Rough figures, taken from calculations and perturbed at random

approximate HSE06 run on zinc-blende InP (F-43m), nearest-neighbor pair of a missing P atom and O at a P site (remark: the host may rearrange around O_P–v_P(0)) finished: energy gain upon O_P(+1) + v_P(-1) → O_P–v_P(0) = 0.84 eV
approximate HSE06 run on HfZrO4 (Pc), tungsten on the hafnium site beside a strontium atom occupying a hafnium site, an ordered alloy finished: binding energy (positive if they attract) (Sr_Hf(-2) + W_Hf(-1) → Sr_Hf–W_Hf(-3)) = -0.33 eV
approximate HSE06 run on α-quartz SiO2, V_Si defect as a nearest neighbour of one F atom in place of a host O atom finished: binding energy evaluated at mid-gap = 4.62 eV
approximate HSE06 run on wurtzite AlN (P63mc), complex of Hf replacing an Al atom and a H_i interstitial finished: neutral complex dissociation energy = 3.92 eV
approximate HSE06 run on diamond, As in place of one C atom paired with O replacing a C atom (remark: As_C–O_C(0) has rearranged away from the named sites) finished: binding energy for all-neutral constituents = 4.86 eV
approximate HSE06 run on m-HfO2, C_O-Cu_i pair (remark: a level of C_O–Cu_i may be missing) finished: charge-conserving binding energy for C_O(-2) + Cu_i(+1) → C_O–Cu_i(-1) = 1.88 eV
approximate HSE06 run on zinc-blende GaAs, N on the As site paired with the As vacancy (remark: N_As–v_As can rearrange into a lower defect; v_As can rearrange into a lower defect) finished: defect-pair binding energy for N_As(0) + v_As(+1) → N_As–v_As(+1) = -0.13 eV
approximate HSE06 run on cubic Y2O3, N occupying one O site directly beside an empty Y lattice site (remark: N_O–v_Y(-4) may not be converged) finished: pair binding energy at total charge -4 = -1.43 eV
approximate hybrid DFT (HSE06) run on 4H-SiC (P63mc), vanadium (V, which isn't a vacancy) on Si's site next to interstitial H finished: binding energy of the complex (vanadium_Si (q = 0) + Hᵢ (q = -1) -> (vanadium_Si-Hᵢ) (q = -1), positive means attraction) = 0.57 eV
approximate HSE06 run on silicon, nearest-neighbor pair of a Sb_Si substitution and a Bi_Si substitution finished: binding energy (positive if they attract) (Bi_Si(0) + Sb_Si(+1) → Bi_Si–Sb_Si(+1)) = 0.21 eV
approximate HSE06 run on α-quartz GeO2 (P3121), Si substituting for Ge directly beside the Si_Ge substitutional defect finished: association energy for Si_Ge(0) + Si_Ge(0) → Si_Ge–Si_Ge(0) = -0.07 eV
approximate HSE06 run on InGaZnO4 (P2/m), Ga_Zn-Li_Zn complex, an ordered alloy finished: binding energy (positive if they attract) (Ga_Zn(+1) + Li_Zn(-1) → Ga_Zn–Li_Zn(0)) = 0.38 eV
approximate HSE06 run on B1 MgO, Al_Mg-Al_Mg complex finished: binding energy at E_F = the valence band's top = -0.24 eV
approximate HSE06 run on wurtzite GaN, In substituting for Ga and one Ca atom in place of a host Ga atom on neighbouring sites finished: energy released by the reaction Ca_Ga(0) + In_Ga(0) → Ca_Ga–In_Ga(0) = -0.16 eV
approximate HSE06 run on monoclinic Ga2O3, Ge_Ga substitution paired with Mg replacing a Ga atom finished: binding energy for E_F pinned at mid-gap = 0.41 eV
approximate HSE06 run on cubic BN, one Be atom in place of a host B atom adjacent to C on the B sublattice finished: stabilization energy of the pair in Be_B(-1) + C_B(-1) → Be_B–C_B(-2) = -0.26 eV
approximate HSE06 run on Ge-I, Sb at a site normally held by Ge next to the Sb-on-Ge substitution finished: binding energy of the 0 complex = -0.49 eV
approximate HSE06 run on bulk 2H-MoS2, one Se atom in place of a host S atom next to substitutional N on the S site finished: pair binding energy at total charge 0 = 0.25 eV
approximate HSE06 run on wurtzite ZnO, Li in place of one Zn atom paired with a vacancy on the Zn site (remark: Li_Zn probably holds its hole too weakly here) finished: binding energy associated with Li_Zn(-1) + v_Zn(-1) → Li_Zn–v_Zn(-2) = 0.02 eV
approximate HSE06 run on bulk 2H-WSe2, Ta on the W sublattice as a nearest neighbour of the V_Se defect finished: binding energy (Fermi level at the valence band's top) = -0.25 eV
approximate HSE06 run on A-La2O3, Ge on La's site next to Ge on La's site (remark: the host may rearrange around Ge_La–Ge_La(+3)) finished: binding energy of the +3 complex = 0.31 eV
approximate HSE06 run on corundum (Al2O3), nearest-neighbour configuration of the C-on-Al substitution and Mg at a site normally held by Al (remark: C_Al–Mg_Al(-4) has rearranged away from the named sites; the host may rearrange around C_Al–Mg_Al(-4); C_Al–Mg_Al(-4) may not be converged; the host may rearrange around C_Al(-3)) finished: binding energy associated with C_Al(-3) + Mg_Al(-1) → C_Al–Mg_Al(-4) = -0.46 eV